Machine-learning estimates, not calculations

At the surrogate r²SCAN+rVV10 level, R-3m Ti8C5(01-12) on Pnma PdSi(101) shows a work of separation (WoS) of 2.9 J/m^2. At the surrogate r²SCAN+rVV10 level, cubic NaCl (110) with an orthorhombic Sr₃Sn₂O₇ (100) overlayer shows a work of separation (WoS) of 0.5 J/m^2. According to surrogate r²SCAN+rVV10, cubic LaZn (100) with a hexagonal Nb₅N₆ (0001) overlayer has a work of separation (WoS) of 2.1 J/m^2. At the surrogate r²SCAN+rVV10 level, I4/mmm MoSi2(101) on C2/m Ni3Sn4(100) shows a work of separation (WoS) of 2.9 J/m^2. According to surrogate r²SCAN+rVV10, cubic Mo₃Ge (111) with a monoclinic Co₂Al₉ (011) overlayer has a work of separation (WoS) of 4.3 J/m^2. According to surrogate r²SCAN+rVV10, tetragonal CsAgO (101) with a cubic BaNbO₃ (111) overlayer (remark: this method failed a lab check: work of separation) has a work of separation (WoS) of 0.9 J/m^2. At the surrogate r²SCAN+rVV10 level, P6222 TaGe2(10-10) on P4/mmm FePd(001) shows a work of separation (WoS) of 4.1 J/m^2. According to surrogate r²SCAN+rVV10, orthorhombic Zr₃AlN (001) with a tetragonal Sn (110) overlayer has a work of separation (WoS) of 2.2 J/m^2. At the surrogate r²SCAN+rVV10 level, Pm-3m ErMg(110) on Immm LiC(101) (remark: this method failed a lab check: work of separation) shows a work of separation (WoS) of 1.1 J/m^2. At the surrogate r²SCAN+rVV10 level, monoclinic Sc₂Si₂O₇ (010) with a cubic Ca₃SnO (100) overlayer shows a work of separation (WoS) of 1.4 J/m^2. According to surrogate r²SCAN+rVV10, cubic Ni₃Ge (111) with a TiSi₂ (001) [Fddd] overlayer has a work of separation (WoS) of 4.6 J/m^2. According to surrogate r²SCAN+rVV10, Ca(001) on TaN(10−11) (ε-TaN structure) (remark: this method has passed no lab check, and failed one on pairs that react) has an interfacial cleavage energy of 2.2 J/m^2. At the surrogate r²SCAN+rVV10 level, a Cr (110)/C40-structured TaSi₂ (112̄1) stack (remark: this method has passed no lab check, and failed one on pairs that react) shows an interfacial cleavage energy of 4.2 J/m^2. At the surrogate r²SCAN+rVV10 level, trigonal NiTe₂ (0001) with a hexagonal Mg (0001) overlayer shows a work of separation (WoS) of 1 J/m^2. At the surrogate r²SCAN+rVV10 level, tetragonal Mn₃Ga (001) with a trigonal Sb₂Te (0001) overlayer shows a work of separation (WoS) of 1.7 J/m^2. According to surrogate r²SCAN+rVV10, β-ZrMo₂O₈ (111̄) with a hexagonal VP (101̄0) overlayer (remark: this method failed a lab check: work of separation) has a work of separation (WoS) of 0.9 J/m^2. According to surrogate r²SCAN+rVV10, bcc Ta (110) with a hexagonal Pr (0001) overlayer has a work of separation (WoS) of 2.9 J/m^2. According to surrogate r²SCAN+rVV10, cubic Rb₂TeCl₆ (111) with a fcc Pd (111) overlayer (remark: this method failed a lab check: work of separation) has a work of separation (WoS) of 0.6 J/m^2. According to surrogate r²SCAN+rVV10, Cmcm CrB(010) on P4/mbm V3B2(100) has a work of separation (WoS) of 6.5 J/m^2. According to surrogate r²SCAN+rVV10, cubic LaRu₂ (110) with a L10 MnPt (110) overlayer has a work of separation (WoS) of 3.6 J/m^2. According to surrogate r²SCAN+rVV10, cubic RbCl (110) with a hexagonal LiO (112̄0) overlayer has a work of separation (WoS) of 0.5 J/m^2. At the surrogate r²SCAN+rVV10 level, cubic ZnSe (100) with a cubic Ir (100) overlayer (remark: this method failed a lab check: work of separation) shows a work of separation (WoS) of 2.5 J/m^2. At the surrogate r²SCAN+rVV10 level, bcc K (111) with a hexagonal Nd (0001) overlayer shows a work of separation (WoS) of 0.6 J/m^2. According to surrogate r²SCAN+rVV10, a Be (0001)/TiAl-terminated antiperovskite-structured Ti₃AlC (001) stack (remark: this method has passed no lab check, and failed one on pairs that react) has an interfacial cleavage energy of 2.8 J/m^2. According to surrogate r²SCAN+rVV10, an Ir (001)/Fe2P-structured Pd₂Si (112̄1) stack (remark: this method has passed no lab check, and failed one on pairs that react) has an interfacial cleavage energy of 4.3 J/m^2. According to surrogate r²SCAN+rVV10, defect chalcopyrite ZnIn₂Te₄ (001) with a cubic FeRh (110) overlayer (remark: this method failed a lab check: work of separation) has a work of separation (WoS) of 1.7 J/m^2. According to surrogate r²SCAN+rVV10, orthorhombic ZrGe₂ (010) with a cubic PtSn₂ (111) overlayer has a work of separation (WoS) of 1.8 J/m^2. According to surrogate r²SCAN+rVV10, I4/mmm TaNi2(001) on I41/a HfGeO4(001) (remark: this method failed a lab check: work of separation) has a work of separation (WoS) of 1.6 J/m^2. According to surrogate r²SCAN+rVV10, hexagonal SrPd₅ (101̄0) with a cubic ZrRu (100) overlayer has a work of separation (WoS) of 4.7 J/m^2. According to surrogate r²SCAN+rVV10, hexagonal Ti (0001) with a bcc Li (100) overlayer has a work of separation (WoS) of 1.8 J/m^2. At the surrogate r²SCAN+rVV10 level, orthorhombic PtGe (001) with a cubic ScPd₃ (100) overlayer shows a work of separation (WoS) of 3.1 J/m^2. According to surrogate r²SCAN+rVV10, antiperovskite Ti₃AlN (110) with a hexagonal MnBi (101̄0) overlayer has a work of separation (WoS) of 2.7 J/m^2.